Estimates, from a fitted model

For each compound: ML-estimated melting point [K]; ML-estimated enthalpy of formation [eV/atom]; ML-estimated room-temperature thermal conductivity [W m⁻¹ K⁻¹]
Li₈Mg₃Sc₂F₂₀ is 1015 -3.6 3.29
CoPdO₃ is 1305 -0.9 10.6
Cl₇CsDy₂ is 989 -2.6 0.71
BCaFeO₄ is 1550 -2.6 6.3
Sc2Ga is 1701 -0.60 7.9
RbGaSe₂ is 1065 -1.1 1.47
CrNiGe is 1302 -0.25 4.30
Rb₂B₂₉ is 2239 -0.11 53
Pnma RuBi3 is 852 0.02 3.56
CaZn is 930 -0.24 68
Ru2Te2O9 is 1146 -1.1 4.33
Mg₃Cr₂Ni₁₈ is 1484 -0.09 25.8
Li18InFe3Cl27 is 737 -1.9 1.30
Nb₂.₃₆Si₁.₆₄ is 2667 -0.68 22.7
LuCdI3Cl2 is 812 -1.5 0.64
hexagonal Mn₂Tc (P6₃/mmc) is 1655 -0.06 8.5